Machine-learning estimates, not calculations

Crystal  Space group  Case  Method  Result
4H-SiC  -  P on the C site paired with the Si vacancy  ML-predicted HSE06  binding energy (attraction positive) for P_C(+1) + v_Si(-3) → P_C–v_Si(-2) 3.43 eV
α-GaN  -  C_Ga-Se_N pair  ML-HSE06  pair binding energy for a Fermi level at mid-gap 0.55 eV
diamond-cubic Ge  Fd-3m  antimony substituting for germanium beside oxygen at a germanium site  estimated HSE06  pair binding energy for a Fermi level at mid-gap 1.02 eV
rutile SnO2  -  Sc on Sn's site next to interstitial H  surrogate HSE06  binding energy (positive if they attract) (Sc_Sn(-1) + H_i(+1) → Sc_Sn–H_i(0)) 0.82 eV
α-Al2O3  -  Sn on Al's site next to Zn on Al's site  estimated HSE06  complex binding energy for total charge +2 -0.3 eV
c-elemental silicon  -  complex formed by Ag on a lattice site and vanadium on a lattice site  ML-estimated DFT-HSE06  association energy for neutral pair from neutral constituents (positive = bound) 1.4 eV
monoclinic HfO2  -  interstitial N atom and the Cu interstitial on neighbouring sites  ML-HSE06  binding energy associated with Cu_i(+2) + N_i(+2) → Cu_i–N_i(+4) -0.54 eV
bixbyite In2O3  Ia-3  interstitial F paired with an empty O lattice site at nearest-neighbour distance  ML-estimated HSE06  complex binding energy, v_O(+2) + F_i(0) → v_O–F_i(+2) 0.67 eV
HfZrO4  Pc  vacancy of O next to interstitial Cu, an ordered alloy  estimated HSE06  binding energy for v_O(0) + Cu_i(+1) → v_O–Cu_i(+1) 1.36 eV
bixbyite Y2O3  -  substitutional Nb on the Y site next to Ca on the Y sublattice  surrogate HSE06  binding energy (positive if they attract) (Ca_Y(-1) + Nb_Y(+1) → Ca_Y–Nb_Y(0)) 0.42 eV
3C-GaP  -  Sc on Ga's site next to W on Ga's site  ML-predicted HSE06  binding energy (Fermi level at mid-gap) 0.13 eV
wurtzite AlN  -  C on N's site next to Nb on Al's site  ML-predicted HSE06  complex binding energy, C_N(-1) + Nb_Al(+2) → C_N–Nb_Al(+1) 2.03 eV